Crystal	Functional	Interface dipole [eV]
GeSb2Te4(0001) (R-3m) covered by Li(110) (Im-3m)	ML-r2SCAN+rVV10	-0.9
WSe2(0001) (P63/mmc) covered by NaAlF4(010) (Cmcm)	ML-r2SCAN+rVV10	-0.2
P-3m1 CaMg2As2(10-11) on P3121 BiPO4(10-10)	ML-r2SCAN+rVV10	-1.4
Fm-3m BaS(100) on P21/m HfS3(001)	ML-r2SCAN+rVV10	-0.3